Rough figures, taken from calculations and perturbed at random

With approximate DFT-HSE06, we obtain for the (Be_Al–Zn_Al) defect complex in AlN a (+/0) charge transition level above the VBM of -0.2 eV.

With approximate DFT-HSE06, we obtain for Ba on Hf's site next to Nb on Hf's site in monoclinic HfO2 (P21/c) (remark: the host may rearrange around Ba_Hf–Nb_Hf(+2); a lower state of Ba_Hf–Nb_Hf(+2) may be missing; the host may rearrange around Ba_Hf(+1); a lower state of Ba_Hf(+1) may be missing) an E_bind (Fermi level at the host's own trapped hole's level, positive = bound) of 0.14 eV.

Calculations on vanadium (V, which isn't a vacancy) on Si's site next to a vacancy of Si in 4H-SiC (P63mc) with approximate DFT-HSE06 (remark: vanadium_Si–v_Si(-4) may not be converged; vanadium_Si–v_Si can rearrange into a lower defect; v_Si can rearrange into a lower defect) yield an E_bind (vanadium_Si^{-} + V_Si^{3-} → (vanadium_Si–V_Si)^{4-}, positive = bound) of -0.05 eV.

With approximate DFT-HSE06, we obtain for the (N_O–V_Zn) defect complex in InGaZnO4 (P2/m) (an ordered alloy) (remark: N_O–v_Zn(-3) can rearrange into a lower defect; N_O–v_Zn can rearrange into a lower defect; at or just beyond a band edge in HSE06) a (2−/3−) charge transition level above the VBM of 3.4 eV.